{"compound": "Al2ZnSb2Te5Se2", "space_group": "I-4", "method": "ML-r2SCAN and r2SCAN+rVV10", "reflectance below the gap": 0.281}
{"compound": "Hf5ZnIn4", "space_group": "P4/mmm", "method": "ML-DFT-r2SCAN", "interband ε2 (1 eV)": 23.3}
{"compound": "hexagonal Ba3AlCl3F6", "space_group": "P6_3/m", "method": "ML-r2SCAN shifted to the HSE06 gap", "refractive index at 589 nm": 1.64}
{"compound": "monoclinic Sr2Pd2Al", "space_group": "C2/c", "system": "neutral Al monovacancy", "method": "ML-DFT-r2SCAN", "change of the net moment by a vacancy [μB]": 0.000}
{"compound": "monoclinic Sc2PdIr", "space_group": "P2_1/m", "method": "ML-DFT-r2SCAN", "interband ε2 (1.5 eV)": 24.8}
{"compound": "tetragonal UCo4B4", "space_group": "P4_2/nmc", "method": "ML-DFT-r2SCAN", "absorption of a small sphere in water (400 to 700 nm) [μm²/μm³]": 12.5}
{"compound": "NbIr(101) on top of tetragonal MoO2(100)", "method": "ML-r2SCAN+rVV10", "contact potential [eV]": -1.92}
{"compound": "cubic Ba4ZnTa3S12", "space_group": "Im-3m", "method": "ML-DFT-r2SCAN", "interband ε2 (1.5 eV)": 1.55}
{"compound": "monoclinic ZrTi2Nb2", "space_group": "P2/c", "method": "ML-DFT-r2SCAN", "states at the Fermi level [per eV per atom]": 1.18}
{"compound": "In4AlGeO", "space_group": "Cmcm", "method": "ML-DFT-r2SCAN", "rms Fermi velocity [×10⁵ m/s]": 8.4}
{"compound": "BaP2O6", "space_group": "P-31m", "method": "ML-DFT-HSE06", "electronic polarisability [Å³ per formula unit]": 10.1}
{"compound": "tetragonal La2Ni3InSi4", "space_group": "P-4m2", "method": "ML-DFT-r2SCAN", "lowest plasma frequency [eV]": 2.39}
{"compound": "monoclinic V3Mo3Fe", "space_group": "P2_1/m", "method": "ML-DFT-r2SCAN", "unscreened plasma energy of free electrons [eV]": 3.89}
{"compound": "triclinic Nb4O3Cl5", "space_group": "P1", "method": "ML-r2SCAN+D4", "Young's modulus [GPa]": 63}
{"compound": "Sn4TeO3", "space_group": "R3m", "method": "ML-r2SCAN+rVV10", "electron mass (in the ab plane) [m_e]": 0.48}
{"compound": "Li2ZnNi14O18", "space_group": "P1", "method": "ML-DFT-r2SCAN", "isochoric specific heat at 298 K [J/(g K)]": 0.572}